| Crystal | Method | Remark | Result |
|---|---|---|---|
| MgAs₄ (100) [P4₁2₁2] with an InAs (110) [F4̄3m] overlayer | ML-r2SCAN+rVV10 with HSE06 band edges | - | valence band lineup (InAs measured from MgAs₄) -0.10 eV |
| P-3m1 Ho2O2Se(01-11) on I-42d CuInSe2(110) | ML-r2SCAN+rVV10 with HSE06 band edges | 4f levels left out | valence band lineup (Ho₂O₂Se measured from CuInSe₂) -0.48 eV |
| BaTe (100) [Fm3̄m] with a RbBr (100) [Fm3̄m] overlayer | ML-r2SCAN+rVV10 with HSE06 band edges | - | valence band lineup (RbBr measured from BaTe) -2.55 eV |
| Rb₂PtCl₆ (100) [Fm3̄m] with a Li₂ZrF₆ (101̄0) [P3̄1m] overlayer | ML-r2SCAN+rVV10 with HSE06 band edges | - | valence band lineup (Li₂ZrF₆ measured from Rb₂PtCl₆) -4.02 eV |
| K₂HgO₂ (001) [I4/mmm] with a CaS (100) [Fm3̄m] overlayer | ML-r2SCAN+rVV10 with HSE06 band edges | - | valence band lineup (CaS measured from K₂HgO₂) 1.48 eV |
| Ibam SiSe2(010) on Fd-3m C(100) | ML-r2SCAN+rVV10 with HSE06 band edges | - | valence band lineup (SiSe₂ measured from C) -0.18 eV |
| Pm-3m BaSnO3(110) on I41/a HfGeO4(001) | ML-r2SCAN+rVV10 with HSE06 band edges | - | valence band lineup (BaSnO₃ measured from HfGeO₄) 0.21 eV |
| P-3m1 MgCl2(0001) on R-3m RbSmO2(0001) | ML-r2SCAN+rVV10 with HSE06 band edges | 4f levels left out | valence band lineup (MgCl₂ measured from RbSmO₂) -6.10 eV |
| SrUS₄ (011̄2) [R3̄m] with a ZnS (111)B [F4̄3m] overlayer, fit 3 | ML-r2SCAN+rVV10 with HSE06 band edges | - | valence band lineup (ZnS measured from SrUS₄) -0.01 eV |
| InS (010) [Pnnm] with a BaF₂ (111) [Fm3̄m] overlayer | ML-r2SCAN+rVV10 with HSE06 band edges | - | valence band lineup (BaF₂ measured from InS) -4.27 eV |
| GaSb (100) [F4̄3m] with a Bi₂Se₃ (0001) [R3̄m] overlayer | ML-r2SCAN+rVV10 with HSE06 band edges | - | valence band lineup (Bi₂Se₃ measured from GaSb) -1.22 eV |
| Pnnm PtO2(100) on P41212 SiO2(100) | ML-r2SCAN+rVV10 with HSE06 band edges | - | valence band lineup (PtO₂ measured from SiO₂) 1.47 eV |
| La₂Si₂O₇ (011) [P2₁/c] with a Ta₂O₅ (100) [C2/c] overlayer | ML-r2SCAN+rVV10 with HSE06 band edges | - | valence band lineup (Ta₂O₅ measured from La₂Si₂O₇) -0.99 eV |
| BaO (100) [Fm3̄m] with a KBr (100) [Fm3̄m] overlayer | ML-r2SCAN+rVV10 with HSE06 band edges | - | valence band lineup (KBr measured from BaO) -1.96 eV |
| Bi₁₂SiO₂₀ (100) [I23] with a CsHgF₃ (100) [Pm3̄m] overlayer | ML-r2SCAN+rVV10 with HSE06 band edges | - | valence band lineup (CsHgF₃ measured from Bi₁₂SiO₂₀) -0.50 eV |
| R-3m Sb2Te3(0001) on I4/mmm Ba4As2O(001) | ML-r2SCAN+rVV10 with HSE06 band edges | - | valence band lineup (Sb₂Te₃ measured from Ba₄As₂O) -0.13 eV |
| R-3 ZnSnF6(01-12) on I-42m Cu2ZnSiTe4(001) | ML-r2SCAN+rVV10 with HSE06 band edges | - | valence band lineup (ZnSnF₆ measured from Cu₂ZnSiTe₄) -5.92 eV |
| Li₂S (110) [Fm3̄m] with a Mg₂Ge (111) [Fm3̄m] overlayer, fit 3 | ML-r2SCAN+rVV10 with HSE06 band edges | - | valence band lineup (Mg₂Ge measured from Li₂S) 2.88 eV |
| Li₃N (101̄0) [P6/mmm] with a RbIO₃ (112̄0) [R3m] overlayer | ML-r2SCAN+rVV10 with HSE06 band edges | - | valence band lineup (RbIO₃ measured from Li₃N) -2.93 eV |
| Ba₂ZnN₂ (101) [I4/mmm] with a Na₂Se (111) [Fm3̄m] overlayer, fit 3 | ML-r2SCAN+rVV10 with HSE06 band edges | - | valence band lineup (Na₂Se measured from Ba₂ZnN₂) -1.22 eV |
| CaO (100) [Fm3̄m] with a Sn₂S₃ (101) [Pnma] overlayer | ML-r2SCAN+rVV10 with HSE06 band edges | - | valence band lineup (Sn₂S₃ measured from CaO) 1.11 eV |
| CuGaS₂ (101) [I4̄2d] with a GaS (0001) [P6₃/mmc] overlayer, fit 2 | ML-r2SCAN+rVV10 with HSE06 band edges | - | valence band lineup (GaS measured from CuGaS₂) -0.57 eV |
| CdS (101̄0) [P6₃mc] with a ScAlN₂ (010) [Pmc2₁] [wurtzite (10-10)] overlayer | ML-r2SCAN+rVV10 with HSE06 band edges | - | valence band lineup (ScAlN₂ measured from CdS) 0.14 eV |
| Y₂Si₂O₇ (110) [C2/m] with a SrY₂O₄ (001) [Pnma] overlayer | ML-r2SCAN+rVV10 with HSE06 band edges | - | valence band lineup (SrY₂O₄ measured from Y₂Si₂O₇) 0.90 eV |